In place of calculations or measurements, all entries below give a machine-learned model's estimate of what the named method would yield. Some random noise has been added.

Estimated binding energy (positive if they attract) (between neutral defects) for the (Pt$_{\mathrm{i}}$–Mn$_{\mathrm{i}}$) defect complex in zincblende SiGe (F$\bar{4}$3m, compositionally ordered alloy) (estimated HSE06): about 1.0 eV.
If estimated HSE06 is used for the Cd_Si-F_Si associate in silicon, the resulting binding energy (positive = bound) for neutral defects is 2.3 eV.
The short answer is that the estimated HSE06 complex binding energy (neutral pair from neutral constituents, positive if bound) for interstitial Cu next to interstitial Pd in zinc-blende SiGe (F-43m, an ordered alloy) is 0.8 eV.
With the estimated HSE06 functional, the E_b (isolated defects minus complex) for neutral defects for the Zr–Au complex (ZrSi–AuSi) in zinc blende Si0.5Ge0.5 (ordered alloy) works out to 0.56 eV.
We consider diamond cubic Si containing an extra Ta atom between lattice sites attached to a vacancy with three S on neighbouring lattice sites, for which the estimated HSE06 interstitial trapping energy (energy before capture minus energy after, neutral charge states throughout) is about 1.8 eV.
Within the estimated HSE06 approximation, the pairing energy (positive = bound) for neutral pair from neutral constituents for the Zr_i-Y_Ge associate in diamond-cubic Ge (Fd-3m, #227) takes the value 2.34 eV.
Within the estimated HSE06 approximation, the association energy (energy cost of separating the pair) for neutral defects for a complex of Ti in an interstitial position and Ti in an interstitial position in diamond-cubic Ge (Fd-3m, no. 227) takes the value 0.8 eV.
As for a cluster of four C substituted next to a vacancy in germanium, the total binding energy (fully separated minus clustered, neutral charge states throughout) with estimated HSE06 comes out at about 0.7 eV.
According to estimated HSE06, the capture energy (drop in energy on adding one neutral interstitial to the neutral cluster) for a single Ga4V defect in α-germanium with a single Ni interstitial attached equals about 2.5 eV.
This section concerns the Y_Si–Ag_Si pair in diamond cubic elemental silicon (No. 227), whose binding energy of the complex (neutral pair from neutral constituents, positive means attraction) in estimated HSE06 is 1.8 eV.
Turning to a defect pair of substitutional Pd on the Ge site and substitutional As on the Si site in zinc blende SiGe (ordered alloy phase), the estimated HSE06 binding energy (positive if they attract) (between neutral defects) amounts to 1.5 eV.
When Pd on Ge's site next to interstitial C in diamond-cubic Ge (Fd-3m) is treated with estimated HSE06, the complex binding energy for neutral defects (> 0 is attractive) is about 1.4 eV.
The value we adopt for the estimated HSE06 capture energy (drop in energy on adding one neutral interstitial to the neutral cluster) of the defect in diamond cubic Si (Fd-3m) made by adding interstitial Zr to the vacancy-dopant cluster BV is about 3.89 eV.
The estimated HSE06 prediction for the overall binding energy of the vacancy-dopant cluster AlBe2V in silicon (Si) (remark: all defects neutral) is 4.31 eV.
Going by estimated HSE06, the interstitial-to-cluster binding energy for the defect in diamond-cubic Ge (Fd-3m) made by adding one Na atom in an interstitial position to a single SnV defect (remark: all defects neutral) should be about 1.41 eV.
In the case of a single Cl interstitial held at a vacancy decorated with four Zn on adjacent substitutional sites in diamond cubic silicon (remark: all defects neutral), the interstitial-to-cluster binding energy from estimated HSE06 is about 5.5 eV.
